## Gd12ScSb11 (Pnma), neutral Sb monovacancy, Sb-rich regime
ML-r²SCAN results
formation enthalpy: 3.78 eV

## NdCu2Sn3Au3 (C2/m), neutral Nd monovacancy, Nd-rich regime
ML-r²SCAN results
formation enthalpy: 3.55 eV

## CrGeON (P4/mmm), neutral O monovacancy, O-rich regime
ML-r²SCAN results
formation enthalpy: 3.08 eV

## CaSb3 (C2/m), neutral Ca vacancy, Ca-rich
ML-r2SCAN+rVV10 results
formation enthalpy: 3.09 eV